Machine-learning estimates, not calculations

{"formula": "hexagonal La2O3", "sg": "P-3m1", "case": "Al on La's site next to Cl on O's site", "xc": "ML-HSE06", "binding energy E_b for neutral defects (energy cost of separating the pair) [eV]": 1.07}
{"formula": "α-CaF2", "case": "(P_Ca + F_i) complex", "xc": "ML-estimated HSE06", "binding energy E_b for P_Ca′ + F_i′ → (P_Ca-F_i)′′ (energy cost of separating the pair) [eV]": 0.26}
{"formula": "diamond-cubic Ge", "case": "(Mn_Ge + F_i) complex", "xc": "ML-estimated HSE06", "remark": "shallow levels aren't counted", "(1+/0) defect level above the top of the valence band [eV]": 0.02}
{"formula": "alpha-Al2O3", "sg": "R-3c", "case": "interstitial Al next to interstitial Li", "xc": "surrogate HSE06", "binding energy E_b for n-type limit, E_F = E_c (energy cost of separating the pair) [eV]": 1.35}
{"formula": "Si", "sg": "No. 227", "case": "migration of the Be interstitial, diamond-cubic, q = 0", "xc": "surrogate r2SCAN", "migration barrier [eV]": 0.64}
{"formula": "BN", "sg": "F-43m", "case": "Ti on B's site next to a vacancy of B", "xc": "ML-predicted HSE06", "binding energy E_b for E_F = E_v + E_g/2 (energy cost of separating the pair) [eV]": 3.06}
{"formula": "baddeleyite-type HfO2", "case": "(Fe_Hf + Zr_Hf) complex", "xc": "ML-HSE06", "binding energy E_b for Fe_Hf′ + Zr_Hf× → (Fe_Hf-Zr_Hf)′ (energy cost of separating the pair) [eV]": 0}
{"formula": "alpha-GaN", "case": "(Al_Ga + Co_i) complex", "xc": "surrogate HSE06", "binding energy E_b for p-type limit, E_F = E_v (energy cost of separating the pair) [eV]": -0.05}
{"formula": "O2Si", "sg": "No. 154", "case": "migration of the Br interstitial, α-quartz, q = +1", "xc": "surrogate r2SCAN", "migration barrier [eV]": 0.51}
{"formula": "CSi", "sg": "No. 216", "case": "migration of the Ba interstitial, 3C, q = +2", "xc": "surrogate r2SCAN", "migration barrier [eV]": 2.34}
{"formula": "zinc-blende AsGa", "case": "(N_As + Nb_Ga) complex", "xc": "ML-HSE06", "binding energy E_b for N_As× + Nb_Ga• → (N_As-Nb_Ga)• (energy cost of separating the pair) [eV]": 0.21}
{"formula": "beta-Ga2O3", "sg": "C2/m", "case": "interstitial Na next to interstitial O", "xc": "estimated HSE06", "binding energy E_b for Na_i• + O_i′′ → (Na_i-O_i)′ (energy cost of separating the pair) [eV]": 1.56}
{"formula": "InGaZnO4", "sg": "P2/m", "case": "La on Ga's site next to a vacancy of Zn, an ordered alloy", "xc": "ML-HSE06", "binding energy E_b for La_Ga× + V_Zn× → (La_Ga-V_Zn)× (energy cost of separating the pair) [eV]": 0.99}
{"formula": "wurtzite OZn", "case": "(Ge_Zn + N_i) complex", "xc": "surrogate HSE06", "binding energy E_b for Ge_Zn•• + N_i× → (Ge_Zn-N_i)•• (energy cost of separating the pair) [eV]": 0.26}
{"formula": "wurtzite AlN", "sg": "P63mc", "case": "interstitial Co next to interstitial O", "xc": "ML-HSE06", "binding energy E_b for neutral defects (energy cost of separating the pair) [eV]": 3.01}
{"formula": "O2Zr", "sg": "No. 14", "case": "migration of the Ag interstitial, monoclinic, q = 0", "xc": "surrogate r2SCAN", "migration barrier [eV]": 1.96}
{"formula": "beta-N4Si3", "case": "(Al_Si + Na_Si) complex", "xc": "ML-predicted HSE06", "binding energy E_b for Al_Si′ + Na_Si′ → (Al_Si-Na_Si)′′ (energy cost of separating the pair) [eV]": -0.17}
{"formula": "cubic diamond (C)", "case": "(N_i + O_i) complex", "xc": "ML-HSE06", "binding energy E_b for N_i× + O_i× → (N_i-O_i)× (energy cost of separating the pair) [eV]": 2.36}
{"formula": "As2GaIn", "sg": "No. 115", "case": "migration of the Re interstitial, ordered zinc-blende, q = +1", "xc": "estimated r2SCAN", "migration barrier [eV]": 0.72}
{"formula": "argutite (GeO2)", "case": "(As_Ge + S_O) complex", "xc": "ML-HSE06", "binding energy E_b for As_Ge• + S_O•••• → (As_Ge-S_O)••••• (energy cost of separating the pair) [eV]": -1.1}
{"formula": "HfO4Zr", "sg": "No. 7", "case": "(V_Hf + V_Zr) complex, ordered mixed crystal", "xc": "ML-HSE06", "binding energy E_b for neutral defects (energy cost of separating the pair) [eV]": 1.33}
{"formula": "NiSi", "sg": "No. 62", "case": "vacancy-mediated B diffusion on the Ni sublattice, orthorhombic", "xc": "ML-estimated r2SCAN", "migration barrier [eV]": 2.02}
{"formula": "c-In2O3", "case": "(Si_In + Cr_i) complex", "xc": "ML-HSE06", "binding energy E_b for E_F = E_v + E_g/2 (energy cost of separating the pair) [eV]": 0.13}
{"formula": "ZrSiO4", "sg": "I41/amd", "case": "I on O's site next to Sn on Zr's site", "xc": "ML-HSE06", "remark": "shallow levels aren't counted", "(1+/1-) defect level above the top of the valence band [eV]": 4.53}